Surrogate-model predictions

film of SrTl(100) on V₂GaC(0001)
functional: ML-estimated r2SCAN+rVV10
work of separation: 2.66 J m⁻²

film of TaGe₂(101̄0) on Cu₂CdSiTe₄(110)
functional: ML-estimated r2SCAN+rVV10
remark: this method failed a lab check: work of separation
work of separation: 1.49 J m⁻²